Approximate values: calculated results with some random noise added.

The approximate r2SCAN result for the solute segregation energy ΔE_seg referenced to a bulk-like site in Ge of the GaAs/Ge(001) heterojunction with Na incorporated interstitially at the interface (areal density 0.78 × 10¹⁴ cm⁻²) is about -0.04 eV.
The approximate r2SCAN value of the E(solute at interface) − E(solute in bulk In₀.₅Ga₀.₅As) for Zn in place of Al, Ga or In at the interface of In0.5Al0.5As on In0.5Ga0.5As(001) (1.44×10¹⁴ per cm²) is about 0.03 eV.
Question: For the Ge/Si(001) heterojunction with Mg on an interfacial Ge or Si site (areal density 0.84 × 10¹⁴ cm⁻²), what is the solute segregation energy ΔE_seg referenced to a bulk-like site in Ge in approximate r2SCAN? Answer: about 0.11 eV.
The short answer is that the approximate HSE06 E(solute at interface) − E(solute in bulk In₀.₅Ga₀.₅P) for As- or P-site O at the In₀.₅Ga₀.₅P-on-GaAs(001) interface (areal density 1.56 × 10¹⁴ cm⁻²) is -0.04 eV.
For the Ge/Si(001) heterojunction with Al on an interfacial Ge or Si site (areal density 1.69 × 10¹⁴ cm⁻²), the solute segregation energy ΔE_seg referenced to a bulk-like site in Ge at the approximate r2SCAN level of theory is 0.1 eV.
For Al- or Ga-site Mg at the Al₀.₂₅Ga₀.₇₅As-on-GaAs(001) interface (areal density 0.78 × 10¹⁴ cm⁻²), we find the approximate r2SCAN E(solute at interface) − E(solute in bulk Al₀.₂₅Ga₀.₇₅As) to be -0.02 eV.
For the GaAs/Ge(001) heterojunction with O incorporated interstitially at the interface (areal density 1.55 × 10¹⁴ cm⁻²) (remark: a nearly equal site gives another shift), we find the approximate HSE06 E(solute at interface) − E(solute in bulk GaAs) to be -0.64 eV.
The approximate r2SCAN E(solute at interface) − E(solute in bulk GaAs) for nitrogen substituted for arsenic at the interface of In₀.₂₅Ga₀.₇₅As grown on GaAs(001) (areal density 1.56 × 10¹⁴ cm⁻²) is -0.2 eV.
Estimated E(solute at interface) − E(solute in bulk In₀.₂₅Ga₀.₇₅As) for tellurium substituted for arsenic at the interface of In₀.₂₅Ga₀.₇₅As grown on GaAs(001) (areal density 1.56 × 10¹⁴ cm⁻²) (approximate r2SCAN): about 0.0 eV.
Note that the approximate r2SCAN E(solute at interface) − E(solute in bulk AlN) for C in place of N at the interface of AlN on GaN(0001) (2.85×10¹⁴ per cm²) is about -1.21 eV.
We consider Al- or Ga-site In at the AlAs-on-GaAs(001) interface (areal density 0.78 × 10¹⁴ cm⁻²), for which the approximate r2SCAN E(solute at interface) − E(solute in bulk AlAs) is about 0.02 eV.
We consider Cd_Al, Cd_Ga or Cd_In at the In₀.₅Al₀.₅As/In₀.₅Ga₀.₅As(001) interface (areal density 0.72 × 10¹⁴ cm⁻²), for which the approximate r2SCAN E(solute at interface) − E(solute in bulk In₀.₅Al₀.₅As) is about -0.15 eV.
The approximate r2SCAN data give the solute segregation energy ΔE_seg referenced to a bulk-like site in Si for Al in place of Ge or Si at the interface of Si0.75Ge0.25 on Si(001) (1.69×10¹⁴ per cm²) (remark: the alloy is an ordered stand-in) as -0.2 eV.
With the approximate r2SCAN functional, the E(solute at interface) − E(solute in bulk Si₀.₇₅Ge₀.₂₅) for Se substituting for Ge or Si at the Si/Si₀.₇₅Ge₀.₂₅(001) interface (areal density 0.83 × 10¹⁴ cm⁻²) (remark: the alloy is an ordered stand-in) works out to about 0.0 eV.
Modelling the Si₀.₇₅Ge₀.₂₅/Si(001) heterojunction with O incorporated interstitially at the interface (areal density 1.69 × 10¹⁴ cm⁻²) (remark: the alloy is an ordered stand-in; a nearly equal site gives another shift) with approximate HSE06, one finds that the E(solute at interface) − E(solute in bulk Si₀.₇₅Ge₀.₂₅) is 0.0 eV.
As for S replacing Ge or Si at the interface between Si₀.₇₅Ge₀.₂₅ and the Si(110) substrate (areal density 1.19 × 10¹⁴ cm⁻²) (remark: the alloy is an ordered stand-in), the solute segregation energy ΔE_seg referenced to a bulk-like site in Si with approximate HSE06 comes out at -0.1 eV.
The predicted solute segregation energy ΔE_seg referenced to a bulk-like site in Si for the GaP/Si(001) heterojunction with Cl incorporated interstitially at the interface (areal density 1.69 × 10¹⁴ cm⁻²), using approximate r2SCAN, is about 0.0 eV.
